# ML estimates

Ca3Pu2TaN6 (Fm-3m) was studied in ML-DFT (r2SCAN), where its plasma frequency equals 1.10 eV.

As2BeCs2K2 (R-3m) was studied in ML-r2SCAN+rVV10, where its predicted band gap equals 1.16 eV.

Within ML-DFT (r2SCAN), Cu3GeO5 (P2_1) is found to have an electronic permittivity of 5.37.

AgTiZn4 (P6/mmm) was studied in ML-DFT (r2SCAN), where its plasma frequency equals 4.31 eV.

Within ML-DFT (r2SCAN), Sc2Zn4MoPt2Au (F-43m) is found to have a bulk modulus of 145 GPa.

C6F16LiLu (P2_1) was studied in ML-DFT (r2SCAN), where its electronic permittivity by r2SCAN equals 2.00.

amorphous B76Ti24 oxide was studied in ML-r2SCAN+rVV10 (remark: a learned potential made the glass), where its formation energy equals -2.71 eV/atom.

Within ML-DFT (r2SCAN), CsK4LiNb2O8 (R-3m) is found to have a bulk modulus of 36.5 GPa.